Y4BeP3 (R-3m), (01-18) surface by ML-BEEF-vdW, on RPBE's structures → ΔE_ads of O* (DFT, BEEF-vdW) -2.6 eV
NbPd2Pt (Pm, monoclinic) by ML-r2SCAN → unscreened plasma frequency 4.0 eV
WMo (Imma, orthorhombic), (001) face by ML-r2SCAN → r2SCAN E_ad(OOH) 2.1 eV
NaHSO4 (P2_1/c, monoclinic), (100) face, from the bulk band edges by ML-r2SCAN+rVV10 → VBM depth below vacuum 7.6 eV
Fe2Ag3Bi3O9 (Cm, monoclinic), at T = 300 K by ML-r2SCAN → lattice thermal conductivity without isotope scattering 1.7 W/m·K
Zn5Ga7 (C2/m, monoclinic) by ML-HSE06 → predicted bandgap energy 0.0 eV
Hf2Rh3Co (R-3m) by ML-r2SCAN → E_form -0.7 eV per atom
Ag3Ta2MoO9 (C2/m, monoclinic) by ML-r2SCAN+U → hole effective mass 2.5 mₑ
Ag3SbTe4 (I-42m, tetragonal) by ML-r2SCAN → bulk modulus 41 GPa
Ta3Co3Ag2Ir3Pt6C3 (P3) by ML-r2SCAN → modulus of rigidity 86 GPa
PbMo2O8 (P2/c), (011) surface by ML-r2SCAN → VBM depth below vacuum 8.7 eV
trigonal erbium oxyselenide (0001)/MAX-phase V2GaC (0001) interface by ML-r2SCAN+rVV10 (remark: this method failed a lab check) → W_sep 2.4 J m⁻²